Y<sub>2</sub>Ti<sub>4</sub>Al<sub>2</sub>AgSb<sub>3</sub>Pt<sub>6</sub> (No. 43)
functional: ML-r2SCAN
maximum thickness-mode electromechanical coupling coefficient k_t²: 0.27 %